Estimates, from a fitted model

Columns: ML-estimated shear modulus [GPa]; ML-estimated thermal conductivity [W/m·K]
Ba₃Ce₂Ti₃NCl₂₁ is 12 0.55
Eu₃Al₂Sn₂ is 29 2.48
Ni₀.₉Pd₀.₁ is 79 144
K₂RbAlP₂ is 11 1.06
NbVW is 67 50.0
Si₂Bi₂O₇ is 44 2.25
Sn₂Ge (Fm3̄m, No. 225) is 22 35.1
ZnGeSb₂ (I4̄2d, No. 122) is 29 7.1
BaH₄SO₆ is 13 1.08
Rb₅Cu₂Cl₉ is 6.4 0.95
Mg₀.₉Ni₀.₁O is 120 13.4
Ce₃WO₉ is 65 3.69
Hf₀.₇₅Zr₀.₂₅C₀.₉₇ is 180 33.2
Mg0.8Ni0.2F2 (P42/mnm) is 58 6.8
BrCl is 4.6 1.24
GeTaAu is 57 7.7